ML estimates for real and hypothetical materials (not simulated directly).

TiTeSe4 in Imma
functional: ML-HSE
estimated band gap E_g: 0.49 eV

In0.625Al0.375As0.875P0.125/In0.375Al0.5Ga0.125As on In0.8125Al0.1875P(001)
functional: ML-HSE06 + spin-orbit coupling
remark: this method failed a lab check
band offset CBM(second layer) − CBM(first layer): 0.14 eV

MgP2 in I4_122, substitutional Se on the P site
functional: ML-r²SCAN with HSE06 band edges
remark: further charges may be stable
(1+/0) CTL above the VBM: 1.52 eV

monolayer arsenene on Pb(110)
functional: ML-r²SCAN+rVV10 with HSE06 band edges
remark: this method failed a lab check
n-type Schottky barrier height: 0.57 eV

Zr2Au3Al in Fmmm, (151) slab
functional: ML-r²SCAN
E_surf: 1.54 J m-2

Ac4Al2InFeO12 in Im-3m
functional: ML-r²SCAN+rVV10
κ_L (avg., isotopically pure, 300 K, r2SCAN-BTE): 4.8 W/m-K

Al8As7N in F-43m
functional: ML-r²SCAN
remark: without LO-TO splitting
highest optical phonon frequency at Γ: 501 cm-1

Y2MgBi in P4/mmm
functional: ML-r²SCAN+rVV10
elastic shear modulus: 31.4 GPa

AcSeF in P6_3/mmc
functional: ML-r²SCAN
electron band mass: 0.41 m₀

Ga2Rh4O9 in Pmmn
functional: ML-r²SCAN+U
remark: without LO-TO splitting
highest optical phonon frequency at Γ: 716 cm-1

Nb15Ga3Ge2 in P4_2/m, (130) slab
functional: ML-r²SCAN
E_surf: 2.19 J m-2

Gd3Pd4As4 in R32
functional: ML-r²SCAN
free-carrier plasma frequency: 2.23 eV